ML-DFT-r2SCAN gives Ca3Sc8Os2Rh9 in P1 a spectral reflectance R(λ) at 550 nm of 47.3 %.